{"formula": "CuTeAs2SeO4F12", "sg": "No. 82", "xc": "ML-HSE06", "predicted band gap [eV]": 3.14}
{"formula": "KHf3GaGe2O12", "sg": "No. 173", "xc": "ML-HSE06", "predicted band gap [eV]": 5.79}
{"formula": "Nb4SiSe8", "sg": "No. 64", "xc": "ML-DD-r2SCANH with spin-orbit coupling", "predicted band gap [eV]": 0.64}
{"formula": "Na2Te2O7", "sg": "Pnma", "xc": "ML-GW (G0W0 from r2SCAN)", "predicted band gap [eV]": 3.51}
{"formula": "FrRbZnSn", "sg": "No. 38", "xc": "ML-HSE06", "predicted band gap [eV]": 0.59}
{"formula": "SrTiSeO6", "sg": "No. 163", "xc": "ML-HSE06", "predicted band gap [eV]": 3.95}
{"formula": "CsZnPH4Br4", "sg": "P4/nmm", "xc": "ML-G0W0 with spin-orbit coupling", "predicted band gap [eV]": 5.92}
{"formula": "AgInSe2", "sg": "No. 121", "xc": "ML-DD-r2SCANH with spin-orbit coupling", "predicted band gap [eV]": 1.00}
{"formula": "C11H16N6O6", "sg": "P-1", "xc": "ML-HSE06", "predicted band gap [eV]": 3.80}
{"formula": "Na2RbPdF6", "sg": "P1", "xc": "ML-HSE06", "predicted band gap [eV]": 3.00}
{"formula": "Mg6ScCo2Si6", "sg": "No. 10", "xc": "ML-HSE06", "predicted band gap [eV]": 0.00}
{"formula": "Sr5Sb3O", "sg": "No. 140", "xc": "ML-HSE06", "predicted band gap [eV]": 0.08}
{"formula": "TlSr2SbO6", "sg": "No. 139", "xc": "ML-HSE06", "predicted band gap [eV]": 2.02}
{"formula": "Hg3CrO4S2", "sg": "No. 156", "xc": "ML-HSE06", "predicted band gap [eV]": 1.65}
{"formula": "PS", "sg": "No. 5", "xc": "ML-HSE06", "predicted band gap [eV]": 2.81}
{"formula": "Mg21Al2TlAsO26", "sg": "C2/m", "xc": "ML-DD-r2SCANH with spin-orbit coupling", "predicted band gap [eV]": 3.25}
{"formula": "AgHg2AlS4", "sg": "No. 31", "xc": "ML-DD-r2SCANH with spin-orbit coupling", "predicted band gap [eV]": 1.91}
{"formula": "Na4CdO3", "sg": "No. 44", "xc": "ML-DD-RSH-CAM with spin-orbit coupling", "predicted band gap [eV]": 4.19}
{"formula": "YRhTe", "sg": "No. 62", "xc": "ML-HSE06", "predicted band gap [eV]": 0.00}
{"formula": "LiVO2(OH)2", "sg": "No. 5", "xc": "ML-HSE06", "predicted band gap [eV]": 4.98}
{"formula": "SrPoO3", "sg": "No. 11", "xc": "ML-HSE06", "predicted band gap [eV]": 3.02}
{"formula": "Sr3Ca3Zn2O8", "sg": "R3m", "xc": "ML-HSE06", "predicted band gap [eV]": 4.11}
{"formula": "ordered Na0.25Li0.75N", "sg": "No. 187", "xc": "ML-HSE06", "predicted band gap [eV]": 0.00}
{"formula": "V6WAl", "sg": "No. 38", "xc": "ML-HSE06", "predicted band gap [eV]": 0.00}
{"formula": "BiMgAsClBr", "sg": "No. 160", "xc": "ML-HSE06+D3", "predicted band gap [eV]": 1.49}
{"formula": "Ga2Y4O9", "sg": "No. 165", "xc": "ML-GW (G0W0 from HSE06)", "predicted band gap [eV]": 6.50}
{"formula": "CaAl2SiS6", "sg": "No. 130", "xc": "ML-HSE06", "predicted band gap [eV]": 4.07}
{"formula": "K4La3GdS8", "sg": "R-3m", "xc": "ML-HSE06", "predicted band gap [eV]": 3.45}
{"formula": "CdZr2TeO8", "sg": "No. 65", "xc": "ML-HSE06", "predicted band gap [eV]": 3.62}
{"formula": "Si2SeSO8F4", "sg": "No. 176", "xc": "ML-HSE06", "predicted band gap [eV]": 5.90}
{"formula": "YHfNi2Si2", "sg": "P-4m2", "xc": "ML-HSE06", "predicted band gap [eV]": 0.00}
{"formula": "RaLaInTiO6", "sg": "No. 1", "xc": "ML-HSE06", "predicted band gap [eV]": 4.86}